Machine-learning estimates, not calculations

ML-estimated r2SCAN+rVV10 predicts that Ra (110) (Im-3m)/Ni2Ge (001) (Pnma) has an interfacial work of separation of 2.24 J/m^2.
ML-estimated r2SCAN+rVV10 gives the Al-terminated V2AlC (0001) (211 MAX structure)–Sr (001) interface (remark: this method has passed no lab check, and failed one on pairs that react) an interfacial work of separation of 1.41 J/m^2.
ML-estimated r2SCAN+rVV10 gives Pt(111) on SiO2(100) (rutile structure) (remark: this method failed a lab check: a work of adhesion's change between two substrates) an interfacial work of separation of 0.4 J/m^2.
ML-estimated r2SCAN+rVV10 gives I-42m Cu2WS4(001) on Fm-3m RbI(100) an interfacial work of separation of 0.23 J/m^2.
ML-estimated r2SCAN+rVV10 gives Ti2AlC (0001) (P63/mmc)/CoSi (111) (P213) an interfacial work of separation of 5.01 J/m^2.
ML-estimated r2SCAN+rVV10 gives Ni3C (01-12) (R-3c)/Co2FeAl (110) (Fm-3m) an interfacial work of separation of 3.94 J/m^2.
ML-estimated r2SCAN+rVV10 predicts that K3AuO (110) (Pm-3m)/Dy2O3 (110) (Ia-3) has an interfacial work of separation of 0.99 J/m^2.
ML-estimated r2SCAN+rVV10 gives the N-terminated Ta2N (0001) (ε-Fe2N structure)–Ni (001) interface (remark: this method has passed no lab check, and failed one on pairs that react) an interfacial work of separation of 3.25 J/m^2.
ML-estimated r2SCAN+rVV10 predicts that Cmcm ScGe2(001) on P63/mmc Os(0001) has an interfacial work of separation of 3.69 J/m^2.
ML-estimated r2SCAN+rVV10 predicts that Ni(111) on NiGe(011) (MnP structure) (remark: this method has passed no lab check, and failed one on pairs that react) has an interfacial work of separation of 3.11 J/m^2.
ML-estimated r2SCAN+rVV10 gives V3Ge (100) (Pm-3n)/Zr2Si (001) (I4/mcm) an interfacial work of separation of 4.15 J/m^2.
ML-estimated r2SCAN+rVV10 predicts that Ru7B3 (10-10) (P63mc)/Li2CN2 (101) (I4/mmm) (remark: this method failed a lab check: work of separation) has an interfacial work of separation of 1.2 J/m^2.
ML-estimated r2SCAN+rVV10 predicts that the B-terminated AlB2 (0001) (aluminium diboride structure)–Pd (111) interface (remark: this method has passed no lab check, and failed one on pairs that react) has an interfacial work of separation of 3.45 J/m^2.
ML-estimated r2SCAN+rVV10 gives Ti2GaN (10-10) (P63/mmc)/BaAu2P4 (001) (Fddd) (remark: this method failed a lab check: work of separation) an interfacial work of separation of 1.8 J/m^2.
ML-estimated r2SCAN+rVV10 gives the MoB (110) (α-MoB structure)–Pd (111) interface (remark: this method has passed no lab check, and failed one on pairs that react) an interfacial work of separation of 4 J/m^2.
ML-estimated r2SCAN+rVV10 predicts that TiAl3 (001) (I4/mmm)/CaZnF4 (001) (I41/a) (remark: this method failed a lab check: work of separation) has an interfacial work of separation of 1.21 J/m^2.
ML-estimated r2SCAN+rVV10 predicts that ThNi2 (0001) (P6/mmm)/Ru4Si3 (001) (Pnma) has an interfacial work of separation of 4.13 J/m^2.
ML-estimated r2SCAN+rVV10 predicts that TiRu (100) (Pm-3m)/TiB (101) (Pnma) has an interfacial work of separation of 5.22 J/m^2.
ML-estimated r2SCAN+rVV10 gives HfZrO4 (10-2) (P21) [ferroelectric hafnia (210)]/AlPO4 (10-10) (P3121) an interfacial work of separation of 1.57 J/m^2.
ML-estimated r2SCAN+rVV10 gives BaAgP (0001) (P63/mmc)/BaF2 (111) (Fm-3m) an interfacial work of separation of 0.46 J/m^2.
ML-estimated r2SCAN+rVV10 predicts that Zr5Si3 (10-11) (P63/mcm)/RbN3 (100) (I4/mcm) (remark: this method failed a lab check: work of separation) has an interfacial work of separation of 0.98 J/m^2.
ML-estimated r2SCAN+rVV10 gives P63/mmc Hf(10-10) on I4/mmm Ca4As2O(101) (remark: this method failed a lab check: work of separation) an interfacial work of separation of 1.66 J/m^2.
ML-estimated r2SCAN+rVV10 gives I4/mcm Ir3Si(110) on Pnma PtGe(001) an interfacial work of separation of 3.64 J/m^2.
ML-estimated r2SCAN+rVV10 gives MoGe2 (001) (Pnma)/HfH2 (101) (I4/mmm) an interfacial work of separation of 2.58 J/m^2.
ML-estimated r2SCAN+rVV10 gives CdTe (111)B (F-43m)/BaAgP (0001) (P63/mmc) an interfacial work of separation of 1.06 J/m^2.
ML-estimated r2SCAN+rVV10 predicts that Ta3AlC2 (0001) (P63/mmc)/ZrB12 (100) (Fm-3m) has an interfacial work of separation of 4.93 J/m^2.
ML-estimated r2SCAN+rVV10 predicts that Hf2Ge (112) (I4/mcm)/Li (110) (Im-3m) has an interfacial work of separation of 1.99 J/m^2.
ML-estimated r2SCAN+rVV10 gives the CaMoO4 (112) (scheelite structure)–In (101) interface (remark: this method failed a lab check: a work of adhesion's change between two substrates) an interfacial work of separation of 0.42 J/m^2.
ML-estimated r2SCAN+rVV10 gives CoPt (100) (P4/mmm)/CdTe (110) (F-43m) (remark: this method failed a lab check: work of separation) an interfacial work of separation of 1.72 J/m^2.
ML-estimated r2SCAN+rVV10 predicts that Pm-3m HfRu(100) on P-4m2 InGaP2(100) [zincblende (110)] (remark: this method failed a lab check: work of separation) has an interfacial work of separation of 3.62 J/m^2.
ML-estimated r2SCAN+rVV10 predicts that NaI (110) (Fm-3m)/ThS2 (100) (Pnma) has an interfacial work of separation of 0.4 J/m^2.
ML-estimated r2SCAN+rVV10 predicts that Pd (111) (Fm-3m)/AlNbO4 (001) (C2/m) (remark: this method failed a lab check: work of separation) has an interfacial work of separation of 0.94 J/m^2.